Within ML-DFT-r2SCAN, the interface between Nb3Mo and a-SiO2 (remark: a learned potential made the glass) is found to have a unrelaxed work of separation of 2.20 J/m². amorphous Cu62Nb32Ta6 oxide was studied in ML-DFT-r2SCAN (remark: a learned potential made the glass), where its static dielectric constant equals 18.9. C5H11NO5S (Cc) was studied in ML-DFT-r2SCAN, where its electron effective mass equals 5.2 m_e. melt-quenched amorphous Zr0.59Mg0.22Sn0.19O1.78 was studied in ML-r2SCAN+rVV10 (remark: a learned potential made the glass), where its Young's modulus equals 135 GPa.